# A fitted model's guesses for known or invented materials (not simulated directly)

## Al8Tc9Ge10 in I4mm
ML-DFT (r2SCAN) results
plasma energy: 1.85 eV

## Pd3IrSc4 in P4/mmm
ML-DFT (r2SCAN) results
plasma energy: 5.61 eV

## SnZrRh2 in Pmmn
ML-DFT (r2SCAN) results
plasma energy: 3.57 eV

## Ag9MgCa4Sr15 in I4/mmm
ML-DFT (r2SCAN) results
plasma energy: 2.68 eV

## Al5V3Ga5Pd5Rh2 in P4/mmm
ML-DFT (r2SCAN) results
plasma energy: 3.04 eV

## RuFeIn4La2 in Amm2
ML-DFT (r2SCAN) results
plasma energy: 2.27 eV

## PdNi3 in Cmmm
ML-DFT (r2SCAN) results
plasma energy: 6.79 eV

## LaCo6As4 in P-6m2
ML-r²SCAN+D4, from the Fermi surface results
average plasma frequency: 1.69 eV

## La35Y5Sb32P8 in R-3m
ML-r²SCAN+rVV10 results
plasma energy: 1.27 eV

## TcTa8 in I4/mmm
ML-r²SCAN+rVV10 results
plasma energy: 6.38 eV

## Pt3Ga3Zn2 in Pm-3
ML-DFT (r2SCAN) results
plasma energy: 4.63 eV

## Ba5Sb3 in Cmmm
ML-DFT (r2SCAN) results
plasma energy: 0.71 eV

## NiFeMo in C2/m
ML-DFT (r2SCAN) results
plasma energy: 3.81 eV

## Pd10SrY in Pmmm
ML-DFT (r2SCAN) results
plasma energy: 4.35 eV

## Pt6Pd7Cu12Sr2 in R-3m
ML-DFT (r2SCAN) results
plasma energy: 3.26 eV

## Pt2NiGa7Y4Ba in C2
ML-DFT (r2SCAN) results
plasma energy: 2.85 eV

## CrPd4Pt3 in Immm
ML-DFT (r2SCAN) results
plasma energy: 4.14 eV

## InPd2Li2 in P-3m1
ML-r²SCAN+rVV10 results
plasma energy: 6.44 eV

## Ca6Sc2O in Fm-3m
ML-DFT (r2SCAN) results
plasma energy: 2.19 eV

## Mg5Ni6Ti in Cmmm
ML-DFT (r2SCAN) results
plasma energy: 4.13 eV

## SnZn5Sc6 in Cmmm
ML-DFT (r2SCAN) results
plasma energy: 2.98 eV

## FePdLaSb2 in P4/nmm
ML-DFT (r2SCAN) results
plasma energy: 2.76 eV

## Ir2Se3 in P-31c
ML-DFT (r2SCAN) results
plasma energy: 0.97 eV

## Lu8La5Rb5 in C2/m
ML-DFT (r2SCAN) results
plasma energy: 1.40 eV

## WTiN3 in R3m
ML-r²SCAN, from the Fermi surface results
average plasma frequency: 3.99 eV

## V6Ga5Sb in Imma
ML-DFT (r2SCAN) results
plasma energy: 2.29 eV

## Pt3S4 in Fd-3m
ML-DFT (r2SCAN) results
plasma energy: 2.45 eV

## AlNi14Sb in P4/mmm
ML-DFT (r2SCAN) results
plasma energy: 3.71 eV

## Ni11Si2Se4 in P4mm
ML-r²SCAN+rVV10 results
plasma energy: 2.55 eV

## Ag3Y2Ca in P-3m1
ML-DFT (r2SCAN) results
plasma energy: 4.12 eV

## MgSe2In2 in Pmmn
ML-DFT (r2SCAN) results
plasma energy: 2.38 eV

## CuZr2B2 in P3
ML-r²SCAN, from the Fermi surface results
average plasma frequency: 2.90 eV